Machine-learning estimates for real and hypothetical materials (not first-principles results)

Pb2BiInK3Br13 (#8) was studied in ML-DFT-HSE06, where its predicted band gap equals 3.24 eV. Within ML-DFT-HSE06, MgSiGa (Cm) is found to have a predicted band gap of 0.00 eV. Within ML-G0W0 with spin-orbit coupling, SnIn2Te4 (#82) is found to have a predicted band gap of 1.03 eV. VFrGeS5 (#2) was studied in ML-DFT-HSE06, where its predicted band gap equals 1.45 eV. Cu3Ti10TaHf2Se3N (#63) was studied in ML-DFT-HSE06, where its predicted band gap equals 0.00 eV. Within ML-DD-RSH-CAM with spin-orbit coupling, Sr7Mg3Si4Ag8Te3S19 (P-42m) is found to have a predicted band gap of 2.55 eV. Within ML-DFT-HSE06, LuICl2 (#12) is found to have a predicted band gap of 4.70 eV. Y2Cu3Si3P6 (#217) was studied in ML-HSEsol, where its predicted band gap equals 0.64 eV.